Estimates for ideal, clean interfaces

{"compound": "Pna21 LiB3O5(100) on Fm-3m Xe(110)", "method": "surrogate r2SCAN+rVV10", "work of interfacial separation [J/m²]": 0.2}
{"compound": "Immm Nb3B4(001) on Pm-3m LaSn3(110)", "method": "surrogate r2SCAN+rVV10", "work of interfacial separation [J/m²]": 2.9}
{"compound": "film of ZrPtGe (101) (Pnma) on BiOBr (001) (P4/nmm)", "method": "surrogate r2SCAN+rVV10", "remark": "this method failed a lab check: work of separation", "work of interfacial separation [J/m²]": 0.6}
{"compound": "Pm-3m Ba3SnO(100) on Pm-3m Fe4N(100)", "method": "surrogate r2SCAN+rVV10", "work of interfacial separation [J/m²]": 1.8}
{"compound": "film of ScBO3 (10-14) (R-3c) on CdAs2 (110) (I4122)", "method": "surrogate r2SCAN+rVV10", "work of interfacial separation [J/m²]": 0.5}
{"compound": "F-43m TiPtGe(100) on Ibam SiSe2(010)", "method": "surrogate r2SCAN+rVV10", "work of interfacial separation [J/m²]": 1.2}
{"compound": "R-3m As(0001) on Pm-3n V3Sb(110)", "method": "surrogate r2SCAN+rVV10", "work of interfacial separation [J/m²]": 3.9}
{"compound": "Fm-3m Al(111) on Imm2 Cu2SnTe3(121)", "method": "surrogate r2SCAN+rVV10", "work of interfacial separation [J/m²]": 0.9}
{"compound": "Fm-3m LaS(100) on R-3m B13C2(01-15)", "method": "surrogate r2SCAN+rVV10", "work of interfacial separation [J/m²]": 2.9}
{"compound": "Fm-3m Ni(110) on P4132 Mo3Al2C(110)", "method": "surrogate r2SCAN+rVV10", "work of interfacial separation [J/m²]": 4.6}
{"compound": "film of AgBr (100) (Fm-3m) on Th2N2Te (101) (I4/mmm)", "method": "surrogate r2SCAN+rVV10", "work of interfacial separation [J/m²]": 1.1}
{"compound": "I-42d CuGaS2(110) on Fm-3m Rb2S(110)", "method": "surrogate r2SCAN+rVV10", "work of interfacial separation [J/m²]": 0.9}
{"compound": "film of W (110) (Im-3m) on YPt3 (100) (Pm-3m)", "method": "surrogate r2SCAN+rVV10", "work of interfacial separation [J/m²]": 5.2}
{"compound": "film of Bi (01-12) (R-3m) on GdNbO4 (010) (C2/c)", "method": "surrogate r2SCAN+rVV10", "remark": "this method failed a lab check: work of separation", "work of interfacial separation [J/m²]": 0.3}
{"compound": "Bi(0001) on NbN(001) (rock salt structure)", "method": "surrogate r2SCAN+rVV10", "remark": "this method has passed no lab check, and failed one on pairs that react", "work of separation (WoS) [J/m²]": 0.9}
{"compound": "film of WTe2 (001) (Pmn21) on Na (100) (Im-3m)", "method": "surrogate r2SCAN+rVV10", "work of interfacial separation [J/m²]": 0.7}
{"compound": "film of TiRu (110) (Pm-3m) on Ta2Si (211) (I4/mcm)", "method": "surrogate r2SCAN+rVV10", "work of interfacial separation [J/m²]": 4.8}
{"compound": "R-3m Bi2Te3(0001) on Fm-3m CaF2(111)", "method": "surrogate r2SCAN+rVV10", "work of interfacial separation [J/m²]": 0.2}
{"compound": "film of ZrTe2 (0001) (P-3m1) on Cr (111) (Im-3m)", "method": "surrogate r2SCAN+rVV10", "work of interfacial separation [J/m²]": 2}
{"compound": "film of Rb2Se (110) (Fm-3m) on BaMgF4 (010) (Cmc21)", "method": "surrogate r2SCAN+rVV10", "work of interfacial separation [J/m²]": 0.6}
{"compound": "P4/mmm FePt(001) on Pm-3m ThTe(111)", "method": "surrogate r2SCAN+rVV10", "work of interfacial separation [J/m²]": 3.4}
{"compound": "P-421m AgYTe2(101) on P42/mnm TiO2(100)", "method": "surrogate r2SCAN+rVV10", "work of interfacial separation [J/m²]": 0.7}
{"compound": "I-42m Cu2WS4(001) on Fdd2 Ag2O3(010)", "method": "surrogate r2SCAN+rVV10", "work of interfacial separation [J/m²]": 0.9}
{"compound": "film of Ti3InN (100) (Pm-3m) on SrHfO3 (010) (Pnma)", "method": "surrogate r2SCAN+rVV10", "remark": "this method failed a lab check: work of separation", "work of interfacial separation [J/m²]": 3}